Surrogate-model predictions

Formula, Method, Remark, Result
Th(100) deposited on Zr₂Se(110), ML-r²SCAN+rVV10, -, work of interfacial separation 2.57 J m-2
TaO₂(110) deposited on Ti₃Se₄(112̄0), ML-r²SCAN+rVV10, -, work of interfacial separation 0.6 J m-2
Re(0001)/CaO(110) interface, ML-r²SCAN+rVV10, this method failed a lab check: a work of adhesion's change between two substrates, work of separation (WoS) 1.65 J m-2
MgCu₂(100) deposited on triclinic HfZrO₄(101) [baddeleyite (-101)], ML-r²SCAN+rVV10, this method failed a lab check: work of separation, work of interfacial separation 1.47 J m-2
AuBr(001) deposited on AgCoO₂(101̄0), ML-r²SCAN+rVV10, -, work of interfacial separation 0.3 J m-2
Y₂C₃(110) deposited on Nb(110), ML-r²SCAN+rVV10, -, work of interfacial separation 2.6 J m-2
Pm-3m ScPt3(100) on P-6m2 MoC(10-11), ML-r²SCAN+rVV10, -, work of interfacial separation 4.13 J m-2
SrHg(110) deposited on TiO₂(112) [I4₁/amd], ML-r²SCAN+rVV10, this method failed a lab check: work of separation, work of interfacial separation 1.16 J m-2
LaMg₂(111) deposited on LiRhO₂(0001), ML-r²SCAN+rVV10, this method failed a lab check: work of separation, work of interfacial separation 1.61 J m-2
CuInSe₂(101) deposited on Ag₂SiS₃(101̄), ML-r²SCAN+rVV10, -, work of interfacial separation 0.41 J m-2
Ba₂OTe(001) deposited on CaWO₄(001), ML-r²SCAN+rVV10, -, work of interfacial separation 0.6 J m-2
PdCoO₂(011̄2) deposited on VB(001), ML-r²SCAN+rVV10, -, work of interfacial separation 3.42 J m-2
Rh₂O₃(100) deposited on tetragonal BaTiO₃(110), ML-r²SCAN+rVV10, -, work of interfacial separation 1.47 J m-2
CoSi₂(110) deposited on YPd₃(100), ML-r²SCAN+rVV10, -, work of interfacial separation 3.58 J m-2
trigonal Pr₂O₃(0001) deposited on AlAs(111)B, ML-r²SCAN+rVV10, -, work of interfacial separation 1.5 J m-2
Os(0001)/YTaO₄(010) interface, ML-r²SCAN+rVV10, this method failed a lab check: a work of adhesion's change between two substrates, work of separation (WoS) 0.88 J m-2
CaTi₂O₄(010) deposited on MgBe₂N₂(0001), ML-r²SCAN+rVV10, this method failed a lab check: work of separation, work of interfacial separation 1.68 J m-2
Zn(0001) deposited on YGe₃(010), ML-r²SCAN+rVV10, -, work of interfacial separation 1.93 J m-2
P63/mmc Zr(0001) on Pm-3m PrMg(111), ML-r²SCAN+rVV10, -, work of interfacial separation 2.51 J m-2
Ba₂ZrO₄(001) deposited on ZnTe(110), ML-r²SCAN+rVV10, -, work of interfacial separation 0.4 J m-2
Al(111) on ZnGa2O4(001) (spinel structure), ML-r²SCAN+rVV10, this method failed a lab check: a work of adhesion's change between two substrates, work of separation (WoS) 1.25 J m-2
MnAs(101̄0) deposited on Y₆WO₁₂(112̄0), ML-r²SCAN+rVV10, this method failed a lab check: work of separation, work of interfacial separation 0.68 J m-2
ScGe(010) deposited on HfGe₂(001), ML-r²SCAN+rVV10, -, work of interfacial separation 2.02 J m-2
PtTe₂(0001) deposited on ZnAl₂S₄(111), ML-r²SCAN+rVV10, this method failed a lab check: work of separation, work of interfacial separation 0.69 J m-2